Output of a DFT surrogate for known or invented materials

With ML-r²SCAN+rVV10 with HSE06 band edges, we obtain for the IrO$_{2}$(110)–single-layer PdS$_{2}$ interface (remark: this method failed a lab check) a Φ$_{Bn}$ of 1.14 eV.